1. Mg8PtIn5 (I-4m2): ML-DFT-r2SCAN predicted bandgap energy 0.00 eV
2. (1 1 0)-oriented orthorhombic AlAsSe₄Zn₄ surface (Cmc2₁, No. 36): ML-DFT-r2SCAN valence band maximum below the vacuum level 5.82 eV
3. amorphous silicon-nitrogen-oxygen (33 at.% Si, 57 at.% N and 10 at.% O, ρ = 3.077 g/cm³): ML-r²SCAN+rVV10 (remark: a learned potential made the glass) formation energy -1.21 eV per atom
4. rhombohedral Br₆CsLaTl₂ (R3, No. 146): ML-r²SCAN+rVV10 m_h* 2.91 m_0
5. amorphous Si60Ge34Ba6 oxynitride with 34% N: ML-r²SCAN+rVV10 (remark: a learned potential made the glass) formation energy -1.91 eV per atom
6. cubic NiAl(110)/cubic YPd₃(110) stack, lattice match 3: ML-r²SCAN+rVV10 (remark: this method failed a lab check) work of separation 3.46 J/m^2
7. Re dissolved in Ni at 500 K: ML-DFT-r2SCAN intergranular segregation free energy -0.15 eV
8. trigonal As₂Ga₄Se₃Si₂Te (P3m1, No. 156): ML-DFT-r2SCAN r2SCAN electronic dielectric constant 8.4
9. BrTeF5 (Pnma): ML-DFT-HSE06 predicted bandgap energy 4.29 eV
10. (0 1 0)-oriented wurtzite-stannite Cu₂HgS₄Si surface, from the bulk band edges: ML-DFT-r2SCAN valence band maximum below the vacuum level 5.20 eV
11. a-C:H (19 at.% H, ρ = 2.692 g/cm³): ML-r²SCAN+rVV10 (remark: a learned potential made the glass) E-modulus 497 GPa
12. (0 1 0)-oriented orthorhombic AlOY₃ surface (Cmcm, No. 63): ML-DFT-r2SCAN work function 3.08 eV
13. trigonal Ge₇₂LiNi₇ (P3̄, No. 147): ML-DFT-r2SCAN predicted bandgap energy 0.00 eV
14. cubic Ge₃Pu₄ (F4̄3m, No. 216): ML-DFT-r2SCAN ΔE_f -0.64 eV per atom
15. SrCaLa8Si6O26 (P3): ML-r²SCANh ΔE_f -3.57 eV per atom
16. CdZnTe₂(001) covered by MoN: ML-DFT-r2SCAN energy per unit interface area -2.24 J/m^2
17. amorphous Ta46Si41Zr13 oxynitride with 29% N: ML-DFT-r2SCAN (remark: a learned potential made the glass) static relative permittivity ε_r 13.9
18. TeV2O6 (P-1), (001) surface: ML-RPBE E_ad of S using RPBE 0.99 eV
19. a-Zn₃₂.₃In₈.₂Si₅O₅₄.₅: ML-r²SCAN+rVV10 (remark: a learned potential made the glass) E-modulus 93 GPa
20. orthorhombic La₂O₁₄SbZn₁₅ (Pmmm, No. 47): ML-DFT-r2SCAN modulus of rigidity (G) 35.6 GPa
21. orthorhombic K₂NaO₄P (Pnma, No. 62): ML-HSE06, on the structure from r²SCAN HSE06 electronic dielectric constant 2.27
22. orthorhombic PtRu₅Sc₆ (Immm, No. 71): ML-r²SCAN+rVV10 bulk modulus K 159 GPa
23. In0.5625Ga0.4375As/AlAs0.375Sb0.625 on InP(001): ML-HSE06 + spin-orbit coupling (remark: this method failed a lab check) E_v(In₀.₅₆₂₅Ga₀.₄₃₇₅As) - E_v(AlAs₀.₃₇₅Sb₀.₆₂₅) -0.11 eV
24. O-terminated diamond(110) covered by YZn: ML-r²SCAN with HSE06 band edges (remark: this method failed a lab check) barrier height Φ_Bn 3.73 eV